Estimates from a network trained on simulations for real and hypothetical materials

Within ML-r2SCAN, from the Fermi surface, CrIn2Sb4Mo2W3 (P2/m) is found to have a mean intraband plasma frequency of 2.47 eV.